Learned estimates of DFT results for materials that may not exist:

With ML-r²SCAN0, we obtain for VNiGa [F-43m] a low-frequency dielectric constant of 35.9.